Surrogate-model predictions for materials that may not exist (not simulated directly):

ML-r2SCAN meta-GGA predicts that CaSO$_4$ in Ima2, No. 46 has an electronic permittivity by r2SCAN of 2.6.

ML-r2SCAN meta-GGA predicts that HfPbO$_4$ in P2$_1$2$_1$2, No. 18 has an electronic permittivity of 5.4.

ML-r2SCAN meta-GGA predicts that SnNa$_3$Br$_7$ in Cm, No. 8 has an electronic permittivity by r2SCAN of 3.1.

ML-HSE06 hybrid DFT predicts that GaZnAlAsS$_2$ in C2/c, No. 15 has an electronic permittivity of 6.4.

ML-HSE06 hybrid DFT predicts that Ga$_5$BiO$_8$ in P2$_1$/c, No. 14 has an electronic permittivity of 4.2.

ML-HSE06 hybrid DFT gives PbCs$_2$Br$_6$ in Fm$\bar{3}$m, No. 225 an electronic permittivity of 3.8.

ML-HSE06 hybrid DFT predicts that YBa$_2$AsSe$_5$ in Cmc2$_1$, No. 36 has an electronic permittivity of 7.3.

ML-HSE06 hybrid DFT predicts that Bi$_6$PtGe$_2$O$_9$ in Fm$\bar{3}$m, No. 225 has an electronic permittivity of 7.3.

ML-HSE06 hybrid DFT gives CrCd$_3$O$_5$ in P6$_3$mc, No. 186 an electronic permittivity of 4.6.

ML-HSE06 hybrid DFT predicts that AlGaZn$_3$S$_6$ in R$\bar{3}$m, No. 166 has an electronic permittivity of 5.5.

ML-HSE06 hybrid DFT predicts that CuYCaBaTeSe$_3$ in Cmc2$_1$, No. 36 has an electronic permittivity of 6.3.

ML-HSE06 hybrid DFT predicts that NiKRb$_2$F$_6$ in I4/mmm, No. 139 has an electronic permittivity of 2.2.

ML-r2SCAN meta-GGA gives ReCs$_3$O$_5$ in R3, No. 146 an electronic permittivity by r2SCAN of 3.0.

ML-HSE06 hybrid DFT gives Al$_4$GaP$_5$ in R3, No. 146 an electronic permittivity of 7.5.

ML-HSE06 hybrid DFT predicts that V$_3$Ge$_2$HO$_{12}$ in I$\bar{4}$m2, No. 119 has an electronic permittivity of 3.9.

ML-r2SCAN meta-GGA predicts that Sr2PdHfO6 in P21/c has an electronic permittivity of 5.8.

ML-r2SCAN meta-GGA predicts that RhYLa$_2$O$_6$ in P2$_1$/c, No. 14 has an electronic permittivity by r2SCAN of 5.3.

ML-HSE06 hybrid DFT predicts that Ca2GaNbO6 in I4/m has an electronic permittivity of 4.2.

ML-B3LYP gives DyCeSO$_2$ in Pnma, No. 62 an electronic permittivity of 4.6.

ML-r2SCAN meta-GGA gives Tl$_2$SeO$_3$ in P$\bar{3}$m1, No. 164 an electronic permittivity by r2SCAN of 4.6.

ML-r²SCAN and r²SCAN+rVV10 predicts that Ac2CaSe4 in Fd-3m has an electronic permittivity of 4.7.

ML-HSE06 hybrid DFT gives Mg14NiFeO16 in #31 an electronic permittivity of 3.2.

ML-HSE06 hybrid DFT gives LuLiP$_4$O$_{12}$ in C2/c, No. 15 an electronic permittivity of 2.5.

ML-r2SCAN meta-GGA gives VAgCs$_2$O$_4$ in Fddd, No. 70 an electronic permittivity by r2SCAN of 3.2.